Properties predicted by machine learning for materials that may not exist

[ML-r2SCAN+rVV10] Ag2BeCS4 (I-4), (121) surface: γ_surf = 0.52 J m-2
[ML-DFT (r2SCAN)] monoclinic Ra(BF4)2(201) (C2/m): γ_surf = 0.22 J m-2